Estimated by a model fitted to DFT

ML-estimated r2SCAN+rVV10 gives Im-3m W(110) on I-42d ZnCN2(110) (remark: this method failed a lab check: work of separation) a work of separation W$_{sep}$ of 1.47 J m⁻².
ML-estimated r2SCAN+rVV10 predicts that orthorhombic SrCaSi(001) on a trigonal Hf$_2$N$_2$S(0001) substrate has a work of separation W$_{sep}$ of 1.14 J m⁻².